| Compound | Space group | Functional | Refractive index at 589 nm |
|---|---|---|---|
| K$_{16}$ScAl$_3$Sb$_4$O$_{24}$ | C2, No. 5 | ML-r²SCAN shifted to the HSE06 gap | 1.71 |
| C$_{16}$H$_{20}$IPO$_2$ | P$\bar{1}$, No. 2 | ML-r²SCAN+rVV10 shifted to the HSE06 gap | 1.79 |
| NaVN2 | Fd-3m | ML-r²SCAN shifted to the HSE06 gap | 3.85 |
| LiNbVO5 | C2/c | ML-r²SCAN shifted to the HSE06 gap | 2.32 |
| gallium tin sulfide (Ga$_4$SnS$_7$) | C222$_1$, No. 20 | ML-r²SCAN+rVV10 shifted to the HSE06 gap | 2.61 |
| Rb$_2$MoOBr$_5$ | I4mm, No. 107 | ML-r²SCAN+U+rVV10 shifted to the HSE06 gap | 2.15 |
| FrMn2TlS3 | Cc | ML-r²SCAN+rVV10 shifted to the HSE06 gap | 2.53 |
| Mn$_2$As$_3$O$_{10}$ | P2$_1$/m, No. 11 | ML-r²SCAN+U shifted to the HSE06 gap | 2.09 |
| K$_2$Na$_6$PoSb$_2$ | P2$_1$, No. 4 | ML-r²SCAN shifted to the HSE06 gap | 3.16 |
| LiAlHf4O10 | P2/c | ML-r²SCAN shifted to the HSE06 gap | 1.98 |
| rubidium silver oxide (Rb$_3$Ag$_2$O$_4$) | Cmcm, No. 63 | ML-r²SCAN shifted to the HSE06 gap | 2.37 |
| Ba2Ga2O5 | Imma | ML-r²SCAN+U shifted to the HSE06 gap | 2.02 |
| monoclinic Rb3ZnB5O10 | P2_1/c | ML-r²SCAN shifted to the HSE06 gap | 1.56 |
| Mg2ScVO6 | P21/c | ML-r²SCAN shifted to the HSE06 gap | 2.52 |
| La2Y3Zn4Br3O10 | P-1 | ML-r²SCAN shifted to the HSE06 gap | 1.97 |
| C34H30O8 | P-1 | ML-r²SCAN+rVV10 shifted to the HSE06 gap | 1.92 |
| rubidium lanthanum indium bromide (Rb$_2$LaInBr$_6$) | P2$_1$/c, No. 14 | ML-r²SCAN+rVV10 shifted to the HSE06 gap | 1.87 |
| Y$_2$(S$_2$O$_5$)(SO$_3$)$_2$ | Pc, No. 7 | ML-r²SCAN shifted to the HSE06 gap | 1.72 |
| cesium silver phosphide (CsAg$_2$P) | Pmmn, No. 59 | ML-r²SCAN+rVV10 shifted to the HSE06 gap | 3.45 |
| monoclinic Sr2UF8 | C2/m | ML-r²SCAN+U shifted to the HSE06 gap | 1.55 |
| CdNi$_3$Br$_4$Cl$_4$ | P23, No. 195 | ML-r²SCAN shifted to the HSE06 gap | 2.05 |
| Ge$_{20}$H$_{16}$I$_2$N$_2$O$_4$Zn$_2$ | P$\bar{1}$, No. 2 | ML-r²SCAN+rVV10 shifted to the HSE06 gap | 2.99 |
| C12H10Cu3N36O2 | P-1 | ML-r²SCAN+rVV10 shifted to the HSE06 gap | 1.88 |
| RhAsCl$_2$ | P3m1, No. 156 | ML-r²SCAN+rVV10 shifted to the HSE06 gap | 2.90 |